Rough figures, taken from calculations and perturbed at random

approximate HSE06 gives F on O's site next to Y on Hf's site in zircon-type HfSiO4 (remark: the host may rearrange around F_O–Y_Hf(-2); the host may rearrange around F_O(-1)) a fixed-charge binding energy (q = -2) of -0.07 eV.
approximate HSE06 gives a V_O vacancy beside La in place of one Hf atom in ferroelectric orthorhombic HfO2 a binding energy when E_F lies at the conduction band's bottom of -0.3 eV.
approximate HSE06 gives Li at an interstitial site directly beside the V_Si defect in silicon (remark: the atom fills the vacancy) a neutral-state association energy of 1.48 eV.
approximate HSE06 gives Al on Zn's site next to In on Zn's site in wurtzite ZnO a complex binding energy with E_F at the valence band's top of -0.86 eV.
approximate HSE06 gives the 1NN complex of a single S atom replacing As with the B_Ga substitutional defect in zinc-blende GaAs (F-43m) a binding energy for all-neutral constituents of -0.48 eV.
approximate HSE06 gives a complex of Al occupying one Ge site and N substituting for O at nearest-neighbour separation in quartz-type GeO2 a depth of the 0/-1 level below the CBM of 2.53 eV.
approximate HSE06 gives the V_O-H_i complex in α-Al2O3 a transition level for -1/-3 relative to the VBM of 7.99 eV.
approximate HSE06 predicts that a nearest-neighbor pair of substitutional Si on the Hf sublattice and an Al atom occupying a Hf site in HfZrO4 (Pc) (an ordered alloy) has a complex binding energy for total charge 0 of 0.13 eV.
approximate HSE06 predicts that the nearest-neighbour pair of interstitial H and the O vacancy in zircon, ZrSiO4 has a binding energy (attraction positive) for v_O(0) + H_i(-1) → v_O–H_i(-1) of 0.71 eV.
approximate HSE06 gives substitutional C on the N site in the first coordination shell of one Zn atom in place of a host Al atom in wurtzite AlN a pair binding energy (C_N(0) + Zn_Al(-1) → C_N–Zn_Al(-1)) of 0.04 eV.
approximate HSE06 gives interstitial Cu carrying total charge +1 in BN (hexagonal) (remark: The lowest form's or the saddle's largest moves, in the smaller cell and then in HSE06, add up to over 0.8 Å, so HSE06's value is less sure) a kinetic barrier to long-range diffusion (within the (0 0 1) plane) of 0.06 eV.
approximate HSE06 gives the 1NN complex of one Be atom in place of a host Ga atom with the Ga vacancy in beta-Ga2O3 (C2/m) (remark: Be_Ga–v_Ga(0) can rearrange into a lower defect; Be_Ga–v_Ga can rearrange into a lower defect) a transition level above valence band (0/-2) of 2.21 eV.
approximate HSE06 gives the first-neighbour pair formed by an extra O atom between lattice sites and the C interstitial in 4H-SiC (P63mc) a transition level for +1/0 relative to the VBM of 2.12 eV.
approximate HSE06 predicts that the first-neighbour pair formed by Hf at a site normally held by Zr and a vacant O site in monoclinic ZrO2 (P21/c) has a E(+2/+1) − E_VBM of 3.96 eV.
approximate HSE06 gives a single C atom replacing N immediately neighbouring a vacancy on the Ga sublattice in hexagonal GaN (remark: C_N–v_Ga can rearrange into a lower defect) a charge-conserving binding energy for C_N(-1) + v_Ga(-2) → C_N–v_Ga(-3) of -0.27 eV.
approximate HSE06 predicts that the Cl_O-H_i pair in cuprite (Cu2O) has an energy gain upon Cl_O(+1) + H_i(+1) → Cl_O–H_i(+2) of -0.04 eV.
approximate HSE06 predicts that Ge on La's site next to Zr on La's site in hexagonal La2O3 (remark: Ge_La–Zr_La(0) has rearranged away from the named sites; the host may rearrange around Ge_La–Zr_La(0)) has a transition level above valence band (0/-2) of 4.56 eV.
approximate HSE06 predicts that substitutional Al on the Ge sublattice next to substitutional S on the Ge sublattice in germanium has a transition level for 0/-1 relative to the VBM of 0.59 eV.
approximate r2SCAN predicts that N on Se moving with a neighbouring V_Se in charge state -1 in zinc-blende ZnSe has a migration barrier (in all three dimensions) of 3.24 eV.
approximate HSE06 predicts that the Hf_Si substitutional defect next to Hf occupying one Si site in β-Si3N4 (P63/m) (remark: some electrons of Hf_Si–Hf_Si(-3) may be the host's own) has a -2/-3 thermodynamic level below the CBM of 0.02 eV.
approximate HSE06 gives the Mg_Si-Li_i pair in low quartz (SiO2) a binding energy (attraction positive) for Mg_Si(-2) + Li_i(+1) → Mg_Si–Li_i(-1) of 2.65 eV.
approximate DFT (r2SCAN) gives interstitial vanadium diffusion in ordered crystalline InGaZnO4 (doubly positive, unpaired electrons: 3) (remark: In r2SCAN a form with the displaced host atom further from the guest, or the host further rearranged, lies up to 0.3 eV below the lowest compact form; At the lowest form or the saddle a carrier is only weakly bound, and spreads over much of the supercell) a migration energy (E_m) parallel to [0 1 0] of 0.9 eV.
approximate HSE06 predicts that the 1NN complex of the H interstitial with Sn at a site normally held by In in zinc-blende InP (F-43m) has a binding energy (positive if they attract) (between neutral defects) of 1.46 eV.
approximate r2SCAN gives interstitial Ru diffusion in Sc2O3 (Ia-3) (bixbyite, charge +1, unpaired electrons: 1) a migration energy (in all three dimensions) of 2.31 eV.